# Estimates from a network trained on simulations for materials that may not exist

Compound, Space group, System, Functional, Remark, Charge-state transition level (0/1+) referenced to the VBM [eV]
BaZn(CO3)2, "P2_1/m, monoclinic", vanadium substituting for O, ML-r2SCAN with HSE06 band edges, further charges may be stable, 2.9
CrO3, "Ama2, orthorhombic", Li interstitial, ML-r2SCAN+rVV10 with HSE06 band edges, further charges may be stable, 2.4